Estimates, from a fitted model

# ML-estimated fundamental gap [eV]
Hg3IS4Sb = 2.3
Cs3.14Na0.86SrSn3Se9 = 2.0
Rb1.56Ni0.56Ti7.44O16 = 2.6
ZrAsSe6 = 1.3
InScSe3 = 1.5
KZn4B2.4Au0.6O9 = 2.5
Al2CdH8 = 4.8
PbS0.54Se0.46 = 0.29
TiCl0.5Br0.5O = 1.9
FeGa1.55Al1.45 = 0.27
Mo2O6TlY = 0.8
Al3Ba3BrO9Pb2 = 3.9
FNaO2Sb = 3.3
Cl9K2Re = 1.9
Er13Rb9S24 = 3.7
AgI3Zn = 3.4
InLi3Sb2 = 0.75
Ba3N2 = 0.8
La2.5Sr2.5Ag6.33S7O4 = 1.8
K1.96Na0.04PdCl4 = 1.9
Eu2O17Sr6Ti4 = 3.2
CsPS5Ti = 1.7
AlS9SbY4 = 2.1
DyO8Sb2Y = 4.1
InAu2Se4Cl = 1.1
Na1.3K0.7O = 3.4
Cs2MnO2 = 2.6
TlCrTe2 [R-3m] = 0.08
BO2 = 6.3
Hg2IrO3 = 1.1
Sr2NiOsSe0.75S5.25 = 0.47
Cu0.01Bi2Te0.95S0.05Se2 = 0.32